Estimates, from a fitted model

For each compound: ML-estimated bandgap [electron-volts]; ML-estimated melting temperature [K]; ML-estimated enthalpy of formation [eV/at.]; ML-estimated Young's modulus [GPa]
O16 S2 W3 Yb2 3.59 1300 -2.36 91
Ba1 F12 4.28 220 -1.04 13.7
Bi1 Fe2 O6 Y1 1.82 1600 -2.16 169
Ba2.82Ca0.18Sm4O9 4.80 2300 -3.48 132
In2SiTe 0.98 810 -0.19 56
Ni5 O10 V2 2.21 1700 -1.75 174
Cu2 Se2 Sr1 (space group Pnma, #62) 2.00 1400 -1.03 63
PbTe0.5Se0.35S0.147O0.003 (space group Fm-3m) 0.31 1200 -0.42 62
InP0.85Sb0.15 0.99 1200 -0.30 78
Al0.15In0.85P 1.75 1300 -0.41 89
Cu3P3ClO10 2.70 1100 -1.85 84
Ba7 Sb4 Se13 1.63 1300 -1.45 40.3
K0.4Li0.6F 11.64 1000 -3.12 66
Gd2Mo2.7W0.3O12 3.68 1400 -2.61 80
Tb2HfCdS6 1.75 1700 -1.86 84
Cs2ZrCl5.52Br0.48 4.40 1000 -2.30 19.8
Cs2 F4 Pt1 3.00 880 -2.32 24.5
Ge0.5Pb0.5Se 0.79 920 -0.41 38.5
As1.8Sb0.2Te3 0.62 690 -0.06 48.3
InLaP2H5NO9 (space group P-1) 4.87 1000 -1.99 69
Ca0.9Pb0.1O 4.77 2300 -3.04 168
AgGd2O3Br 3.41 1700 -2.79 79
Ag1 H5 O4 S1 (space group P2_1/c, #14) 4.47 450 -0.87 21.9
B5 Co1 O10 Pr1 (space group P2_1/c, #14) 3.76 1400 -2.75 205
Cs1.6Rb0.4PtBr6 1.77 780 -1.21 15.7
InSb0.75As0.25 0.13 870 -0.17 58
Ti0.75Gd4Ru0.25Se4O4 0.42 1800 -2.80 96
K0.6Rb2.4As 0.70 860 -0.45 15.4
O25 Pr2 Ta4 Tl8 2.59 1600 -2.01 149
Ba4Sb2.82Bi0.18S8Br 1.92 1200 -1.44 43.1
Li15 O24 Tb6 Te1 Tl3 3.33 1600 -2.43 129
Ta0.7Hf0.5N0.3O1.5 1.40 2400 -2.81 301